ML estimates for materials that may not exist

Formula & Space group & Functional & Result \\
\hline
K6Si2O7 & P2_1/c & ML-r²SCAN & high-frequency dielectric constant 2.4 \\
Pb2Ba13SBr18O5 & Cmmm & ML-HSE & high-frequency dielectric constant 3.4 \\
YBaIO6 & P312 & ML-HSE & high-frequency dielectric constant 3.1 \\
Fe2Te3O8 & C2/c & ML-HSE & high-frequency dielectric constant 4.0 \\
K3GeTe3 & C2/m & ML-r²SCAN & electronic dielectric permittivity εel (r2SCAN meta-GGA) 5.0 \\
ZnNi3O4 & Pm-3m & ML-r2SCAN+U and HSE06 & high-frequency dielectric constant 5.0 \\
Na2TeBr6 & Fm-3m & ML-HSE & high-frequency dielectric constant 4.1 \\
CdRb2SiS2Se2 & C2/c & ML-r2SCANh & high-frequency dielectric constant 3.9 \\
AgCu3O2 & Ibam & ML-r²SCAN & electronic dielectric permittivity εel (r2SCAN meta-GGA) 7.8 \\
Cr5RbS8 & C2/m & ML-HSE & high-frequency dielectric constant 7.7 \\
AcPO3 & Pnma & ML-r2SCAN+U and HSE06 & high-frequency dielectric constant 3.5 \\
Hf7SiO16 & P-4m2 & ML-HSE06, on the structure from r2SCAN+U & high-frequency dielectric constant 4.2 \\